{"compound": "78.4SiO2·17Ta2O5·4.7ZrO2 glass", "method": "ML-r2SCAN with HSE06's shift", "remark": "a learned potential made the glass; this method failed a lab check", "predicted Tauc band gap [eV]": 5.32}
{"compound": "Ge covered by a-LaO0.91N0.39", "method": "ML-r2SCAN with hybrid band edges", "remark": "a learned potential made the glass; this method failed a lab check", "conduction band offset (La1O0.91N0.39 relative to Ge) [eV]": 1.39}
{"compound": "CaIn2P2(10-10) (P6_3/mmc) with a C(100) (Fd-3m) overlayer", "method": "ML-r2SCAN+rVV10", "remark": "this method failed a lab check", "work of separation (WoS) [J/m^2]": 1.54}
{"compound": "amorphous Al63Y22La15 oxide", "method": "ML-r2SCAN", "remark": "a learned potential made the glass", "static k value": 13.3}
{"compound": "Rh(111) deposited on scheelite-structured BaWO4(101)", "method": "ML-r2SCAN+rVV10 with HSE06 band edges", "n-type Schottky barrier height [eV]": 2.74}
{"compound": "CoPb/a-SiO2", "method": "ML-r2SCAN", "remark": "a learned potential made the glass", "work of adhesion Wad for rigid separation [J/m^2]": 0.04}
{"compound": "Ti4Fe4Ge7", "space_group": "I4/mmm, tetragonal", "system": "(101) surface plane", "method": "ML-r2SCAN", "E_surf [J/m^2]": 1.53}
{"compound": "amorphous Si51Zn34B15 oxide", "method": "ML-r2SCAN+rVV10", "remark": "a learned potential made the glass", "density ρ [g/cc]": 3.04}
{"compound": "GaTi4Sn3Te2S2", "space_group": "Pm, monoclinic", "system": "(101) surface plane", "method": "ML-r2SCAN", "r2SCAN-calculated fluorine adsorption energy ΔE_F [eV]": -1.86}
{"compound": "amorphous As48Sb13S39", "method": "ML-r2SCAN+D3", "remark": "a learned potential made the glass", "predicted energy gap excluding band tails [eV]": 1.60}
{"compound": "Ba2YF8", "space_group": "Immm, orthorhombic", "method": "ML-r2SCAN", "Drude plasma energy ħΩ_p [eV]": 0.72}
{"compound": "Nb52N15H33 glass (2.288 g/cc)", "method": "ML-r2SCAN+rVV10", "remark": "a learned potential made the glass", "formation energy per atom (E_form) [eV per atom]": -0.36}